Surrogate-model predictions

At the ML-estimated r2SCAN+rVV10 level, orthorhombic BaAg2 (112) grown on orthorhombic Rb2PtS2 (011) (remark: this method failed a lab check: work of separation) shows a work of separation per unit area of 0.61 J/m². According to ML-estimated r2SCAN+rVV10, P4/mmm CuAu(001) on P-6m2 WN(10-10) has a work of separation per unit area of 2.71 J/m². At the ML-estimated r2SCAN+rVV10 level, β′-TaRu (110) grown on hexagonal GaN (10-10) (remark: this method failed a lab check: work of separation) shows a work of separation per unit area of 3.25 J/m². At the ML-estimated r2SCAN+rVV10 level, cubic ZrC (100) grown on monoclinic Ta2Se3 (10-1) shows a work of separation per unit area of 0.96 J/m². At the ML-estimated r2SCAN+rVV10 level, P4/nmm LaOBr(001) on P4/nmm BaHBr(001) shows a work of separation per unit area of 0.21 J/m². According to ML-estimated r2SCAN+rVV10, Im-3m K(110) on Cmcm NbB(111) has a work of separation per unit area of 1.02 J/m². At the ML-estimated r2SCAN+rVV10 level, bcc V (110) grown on spinel ZnRh2O4 (110) (remark: this method failed a lab check: work of separation) shows a work of separation per unit area of 5.37 J/m². At the ML-estimated r2SCAN+rVV10 level, Ca(001) on SrMoO3(110) (cubic perovskite structure) (remark: this method has passed no lab check, and failed one on pairs that react) shows an interface separation energy of 1.68 J/m².